Formula	Symmetry	Method	Heat capacity per unit mass at constant volume and 298 K [kJ/(kg K)]
Th14Zr2Pt7AuN16	P-1	ML-DFT-r2SCAN	0.169
YLi3S3	P-31m	ML-DFT-r2SCAN	0.769